Approximate values from a learned model for possibly hypothetical materials:

compound  space group  case  theory  remark  (0/-1) acceptor level below the conduction band [eV]
Ag2CdGeS4  Pmn2_1, orthorhombic  Ag_Cd defect  ML-DD-RSH-CAM  further charges may be stable  1.7
Sr11Al14O32  C2, monoclinic  N_O defect  ML-HSE06  further charges may be stable  2.5
Cu2Al2Te3S  C2  Mg on Al's site  ML-DD-RSH-CAM  further charges may be stable  2.1
dithallium trisulfide  C2/c, monoclinic  V_Tl defect  ML-HSE06  further charges may be stable  1.4
InAl7N8  Cm, monoclinic  Sn_In defect  ML-HSE06  further charges may be stable  0.4
SrSi6N8  Imm2, orthorhombic  Sc_N defect  ML-r²SCAN with HSE06 band edges  further charges may be stable  1.2
Nd5Te3P5S2  Pnma  P vacancy  ML-r²SCAN with HSE06 band edges  further charges may be stable; 4f levels left out  0.3
Ca2MnO3  Cmc2_1, orthorhombic  Li_Mn defect  ML-r²SCAN with HSE06 band edges  further charges may be stable  2.4
Ba2TmTaO6  Fm-3m  V on Ta's site  ML-r²SCAN with HSE06 band edges  further charges may be stable; 4f levels left out  2.4
AgBSe2  R-3m  Zn on B's site  ML-r²SCAN with HSE06 band edges  further charges may be stable  1.5
distrontium stannate  Cmce, orthorhombic  Mo_Sn defect  ML-r²SCAN with HSE06 band edges  further charges may be stable  0.6
Ag2VO2(AsO4)  P-1, triclinic  F_O defect  ML-HSE06  further charges may be stable  1.0
molybdenum(IV) selenide  P6_3/mmc, hexagonal  N_Se defect  ML-r²SCAN+rVV10 with HSE06 band edges  further charges may be stable  1.1
manganese germanium diarsenide  Pba2, orthorhombic  V_Mn defect  ML-HSE06  further charges may be stable  0.7
SrV3O7  Pmmn, orthorhombic  Mg_Sr defect  ML-r²SCAN with HSE06 band edges  further charges may be stable  0.4
Ag2AlGaS4  I-4, tetragonal  Ag_Al defect  ML-HSE06  further charges may be stable  1.9
Cd3(AsO4)2  P21/c  Li on Cd's site  ML-HSE06  further charges may be stable  2.6
MgB2SiN4  I-42m  N vacancy  ML-r²SCAN with HSE06 band edges  further charges may be stable  0.5
CaAl2O4  P21/m  Al on Ca's site  ML-HSE06  further charges may be stable  1.7
AgCdInSe3  Cm, monoclinic  F_Se defect  ML-DD-RSH-CAM  further charges may be stable  0.0
CdInPS  R3m, rhombohedral  C_P defect  ML-r²SCAN+rVV10 with HSE06 band edges  further charges may be stable  1.5
Li9Al2As3O15  P2_1, monoclinic  C_O defect  ML-HSE06  further charges may be stable  1.9
BaSr4Au2O8  I4/mmm  F on O's site  ML-r²SCAN with HSE06 band edges  further charges may be stable  0.9
LiBiS2  Fd-3m, cubic  V_S defect  ML-r²SCAN+rVV10 with HSE06 band edges  further charges may be stable  0.3